Machine-learning estimates, not calculations

* monoclinic HfO2 (P21/c), Al on Hf's site next to a vacancy of Hf: ML-predicted HSE06 binding energy Eb (Al_Hf× + V_Hf× -> (Al_Hf-V_Hf)×, positive means attraction) 1.17 eV
* cubic BN, defect pair of Sc incorporated on the B sublattice and S incorporated on the N sublattice: ML-predicted HSE06 binding energy Eb (S_N• + Sc_B× -> (S_N-Sc_B)•, positive means attraction) -0.4 eV
* sphalerite (ZnS), defect pair of a Zn monovacancy and Mg incorporated on the Zn sublattice: ML-estimated HSE06 binding energy Eb (Fermi level at the valence band maximum, positive means attraction) 0.19 eV
* diamond-cubic Ge (Fd-3m), defect pair of the Cl interstitial and Ag at a substitutional site: estimated HSE06 binding energy Eb (Ag_Ge′′ + Clᵢ• -> (Ag_Ge-Clᵢ)′, positive means attraction) 1.08 eV
* zinc blende GaAs, defect pair of Y incorporated on the Ga sublattice and Si incorporated on the As sublattice: ML-predicted HSE06 binding energy Eb (neutral pair from neutral constituents, positive means attraction) 0.13 eV
* alpha-SnO (P4/nmm), F on O's site next to Ti on Sn's site: ML-HSE06 binding energy Eb (F_O• + Ti_Sn× -> (F_O-Ti_Sn)•, positive means attraction) 0.01 eV
* zinc blende InP, defect pair of the Cl interstitial and P on the In site: estimated HSE06 binding energy Eb (Fermi level at the conduction band minimum, positive means attraction) 1.08 eV
* rhombohedral LaAlO₃, defect pair of Lu incorporated on the Al sublattice and Ge incorporated on the Al sublattice: estimated HSE06 binding energy Eb (Fermi level at the conduction band minimum, positive means attraction) 0.06 eV
* bixbyite In₂O₃ (Ia-3), defect pair of Cl incorporated on the O sublattice and Be incorporated on the In sublattice: surrogate HSE06 binding energy Eb (Be_In× + Cl_O• -> (Be_In-Cl_O)•, positive means attraction) 0.88 eV
* wurtzite GaN (P63mc), Si on Ga's site next to interstitial Li: ML-HSE06 binding energy Eb (neutral pair from neutral constituents, positive means attraction) -0.5 eV
* tetragonal ZrSiO₄ (I4₁/amd), defect pair of F incorporated on the O sublattice and As incorporated on the O sublattice: ML-HSE06 binding energy Eb (As_O• + F_O• -> (As_O-F_O)••, positive means attraction) 0.18 eV
* low quartz (SiO₂), defect pair of Zr incorporated on the Si sublattice and O on the Si site: estimated HSE06 binding energy Eb (O_Si′′ + Zr_Si× -> (O_Si-Zr_Si)′′, positive means attraction) 1.55 eV